Surrogate-model predictions (not first-principles results)

KRh2NaSe4 in No. 63, (111)-oriented surface by ML-r²SCAN → ionization potential 4.1 eV
CaPtV2O8 in No. 164 by ML-HSE → estimated VBM–CBM gap 3.4 eV